Machine-learning estimates, not calculations

According to estimated HSE06, one Ga atom in place of a host Hf atom in the first coordination shell of the Ti-on-Zr substitution in Hf0.5Zr0.5O2 in hafnia's polar orthorhombic form, with Hf and Zr in alternate (001) planes has a binding energy associated with Ga_Hf(0) + Ti_Zr(0) → Ga_Hf–Ti_Zr(0) of 0.22 eV.
At the ML-HSE06 level, Hf replacing an Al atom paired with La replacing an Al atom in wurtzite AlN (P63mc) (remark: shallow levels aren't counted) shows a ε(+1/0) − E_V of 4.68 eV.
At the surrogate HSE06 level, Nb in place of one Hf atom beside a La_Hf substitution in o-HfO2 (Pca21) (remark: shallow levels aren't counted) shows a E(-3/-4) − E_VBM of 5.86 eV.
According to surrogate HSE06, the N_C-Zn_Si pair in 3C-SiC (F-43m) (remark: shallow levels aren't counted) has a ε(0/-1) above the valence band maximum of 0.55 eV.
At the ML-estimated HSE06 level, Be on Ga's site next to interstitial Ga in wurtzite GaN (P63mc) shows a defect-pair binding energy for Be_Ga(-1) + Ga_i(+1) → Be_Ga–Ga_i(0) of 2.3 eV.
According to estimated HSE06, Be on Si's site next to P on Si's site in low quartz (SiO2) has a neutral complex dissociation energy of 5.9 eV.
At the ML-HSE06 level, substitutional Se on the N sublattice beside substitutional O on the N sublattice in bulk hexagonal BN shows a binding energy of the -1 complex of 1.06 eV.
According to surrogate HSE06, one Lu atom in place of a host Al atom as a nearest neighbour of Ba at a site normally held by Al in θ-Al2O3 (C2/m) has an energy released by the reaction Ba_Al(0) + Lu_Al(0) → Ba_Al–Lu_Al(0) of 0.27 eV.
According to ML-predicted r2SCAN, diffusing S interstitials [0] in rutile GeO2 has a migration energy of 0.82 eV.
At the surrogate HSE06 level, Ga on La's site next to N on O's site in hexagonal La2O3 (P-3m1) shows a stabilization energy of the pair in Ga_La(0) + N_O(+4) → Ga_La–N_O(+4) of 1.44 eV.
At the ML-predicted HSE06 level, a nearest-neighbor pair of a Mn_i interstitial and an As_O substitution in bixbyite In2O3 shows a complex binding energy, As_O(-1) + Mn_i(+1) → As_O–Mn_i(0) of 1.04 eV.
At the ML-predicted r2SCAN level, Se_C with a neighbouring V_C in the -2 charge state in C (Fd-3m) (diamond-cubic) shows a rate-limiting migration barrier of 8.58 eV.
According to ML-estimated HSE06, substitutional Sn on the Si site directly beside a single Au atom replacing Si in silicon has a complex binding energy with E_F at mid-gap of 0.22 eV.
At the ML-estimated HSE06 level, one F atom in place of a host O atom with P substituting for O as its nearest neighbour in β-Ga2O3 shows a binding energy (positive if they attract) (F_O(+1) + P_O(+5) → F_O–P_O(+6)) of -1.22 eV.
At the estimated HSE06 level, Al on Ga's site next to Sc on In's site in InGaZnO4 (P2/m) (an ordered alloy) (remark: shallow levels aren't counted) shows a transition level above valence band (+1/0) of 0.03 eV.
At the ML-HSE06 level, boron substituting for zinc next to indium on the zinc site in wurtzite ZnO shows a binding energy (positive if they attract) (B_Zn(+1) + In_Zn(+1) → B_Zn–In_Zn(+2)) of -0.36 eV.